Rough figures, taken from calculations and perturbed at random.

The table lists the approximate DFT (r2SCAN) (3−/4−) thermodynamic transition level above the valence band edge for a complex of a Si vacancy defect and the O interstitial in β-N₄Si₃ (remark: v_Si–O_i(-4) may not be converged; v_Si–O_i can rearrange into a lower defect) as about 2.93 eV.
Modelling a complex of a Ca-for-Ga substitution and a Zn-for-Ga substitution in α-GaN (remark: the host may rearrange around Ca_Ga–Zn_Ga(+1)) with approximate hybrid DFT (HSE06), one finds that the (+/−) thermodynamic transition level below the conduction band edge is about 2.14 eV.
Note that the approximate DFT (r2SCAN) lowest energy found at a separation of 4.28 Å relative to the nearest-neighbor pair (charge state 0) for a complex of a F-for-O substitution and a La-for-Hf substitution in m-HfO₂ is about 0.25 eV.
Q: What is the approximate DFT (r2SCAN) binding energy of the complex (positive if bound) for (Ge_Al–Mg_Al)²⁻ from Ge_Al⁻ + Mg_Al⁻ for a complex of a Ge-for-Al substitution and a Mg-for-Al substitution in α-Al₂O₃? A: about -0.1 eV.
In the case of diffusion of interstitial Zr in hexagonal molybdenum sulfide (MoS₂) (P6₃/mmc, bulk 2H, q = +2, unpaired electrons: 2) (remark: r2SCAN's barrier changed by -0.22 eV from the smaller supercell to the larger, so it may not be converged in the cell's size; The lowest form's or the saddle's largest moves, in the smaller cell and then in HSE06, add up to over 0.8 Å, so HSE06's value is less sure), the migration barrier in the (0 0 1) plane from approximate DFT (r2SCAN) is about 1.2 eV.
Within approximate r2SCAN+rVV10, the unrelaxed work of adhesion for a VTe₂ contact to PbI₂ monolayer comes to about 0.29 J/m^2.
